Estimates, from a fitted model

Each compound, then its ML-estimated band gap [eV]
Ba0.8Sn0.2Nb2O6 3.4
Ag2 F6 Fe1 Na1 3.1
Na2Sn2Zn3O0.15S7.85 2.8
orthorhombic Ga4 La2 O9 (Pbam, No. 55) 4.3
CdSiN2 3.2
Nb1 O10 Rb1 Ti2 W1 3.1
FeAs0.02Si1.98 0.74
GaP0.28Sb0.72 1.0
Dy1.96Sm0.04O3 5.1
Ag1 Al5 S8 3.3
Bi4 Ru2 S11 0.63
Rb1 S3 Sb1 2.1
BaI1.25Cl0.75 5.8
O8 Rb1 S2 Sb1 4.6
Hg3 Na2 Si2 Te8 1.3
Ag1 Er1 P2 S6 2.4